Formula & Space group & Case & Theory & Remark & Result \\
\hline
fcc germanium & - & isolated Bi solute atom & ML-DFT (r2SCAN) & - & heat of solution from its element 1.3 eV \\
gadolinium fluoride & P-3c1 & vacant F site & ML-hybrid DFT (HSE06) & further charges may be stable & transition level above valence band (0/-1) 8.0 eV \\